Machine-learning estimates, not calculations

P-62m Pd2Ge(10-10) on Fm-3m Pd(111) by estimated r2SCAN+rVV10 -> work of separation (WoS) 3.34 J m-2
rhombohedral KYS2(10-14) with a tetragonal CuAl2(211) overlayer by estimated r2SCAN+rVV10 (remark: this method failed a lab check: work of separation) -> work of separation (WoS) 0.87 J m-2
I4/mmm Ba2ZnN2(001) on P-1 Nb2Se9(010) by estimated r2SCAN+rVV10 -> work of separation (WoS) 0.82 J m-2
tetragonal NdOBr(001) with a cubic NaBr(100) overlayer by estimated r2SCAN+rVV10 -> work of separation (WoS) 0.33 J m-2